- Ca2As in Cmce: ML-r2SCAN+rVV10 least unscreened plasma energy over polarisations 0.8 eV
- CaY8Mg3Si8 in C2/m: ML-r2SCAN least unscreened plasma energy over polarisations 1.4 eV
- ordered PdHf0.5Zr0.5Pt in Ibam: ML-r2SCAN least unscreened plasma energy over polarisations 3.0 eV
- LaSr4 in I4/m: ML-r2SCAN least unscreened plasma energy over polarisations 1.8 eV
- ZrW2B2 in I4/mmm: ML-r2SCAN least unscreened plasma energy over polarisations 3.9 eV
- Sc11Sn2Ge2S7 in C2/m: ML-r2SCAN least unscreened plasma energy over polarisations 3.0 eV
- Sr2Pt3ZnP4 in Fmm2: ML-r2SCAN least unscreened plasma energy over polarisations 2.4 eV
- Hf3Ti10Sn6BIr3 in P3m1: ML-r2SCAN least unscreened plasma energy over polarisations 1.5 eV
- Ti8O3Sb2N3 in P-3m1: ML-r2SCAN least unscreened plasma energy over polarisations 2.3 eV
- TaSnPt in Fmm2: ML-r2SCAN least unscreened plasma energy over polarisations 2.5 eV
- Mg3InGa9Si3 in Pm-3m: ML-r2SCAN least unscreened plasma energy over polarisations 5.8 eV
- Ni6MgGa5 in Cmmm: ML-r2SCAN least unscreened plasma energy over polarisations 6.4 eV
- Yb3In2B8Mo4Pd4 in C2/m: ML-r2SCAN least unscreened plasma energy over polarisations 1.4 eV
- Sr2MgZnBi4 in P3221: ML-r2SCAN+rVV10 least unscreened plasma energy over polarisations 0.4 eV
- Y6W5Au in Immm: ML-r2SCAN least unscreened plasma energy over polarisations 2.9 eV
- TiTa3C2Bi2 in C222: ML-r2SCAN least unscreened plasma energy over polarisations 2.9 eV
- SrIr2Si2 in P4/nmm: ML-r2SCAN least unscreened plasma energy over polarisations 2.2 eV
- Ca5AlZn in P4/mmm: ML-r2SCAN least unscreened plasma energy over polarisations 2.4 eV
- CaPd2P in Pnma: ML-r2SCAN least unscreened plasma energy over polarisations 1.9 eV
- Ti4In5Al2 in P2/m: ML-r2SCAN least unscreened plasma energy over polarisations 1.5 eV
- ScMgInGa in Pmmm: ML-r2SCAN least unscreened plasma energy over polarisations 5.1 eV
- Ti2Nb5Si in Pbam: ML-r2SCAN least unscreened plasma energy over polarisations 2.6 eV
- Th2MgGa7 in C2/m: ML-r2SCAN least unscreened plasma energy over polarisations 3.1 eV
- CaRh4MgSb2 in R-3m: ML-r2SCAN least unscreened plasma energy over polarisations 3.2 eV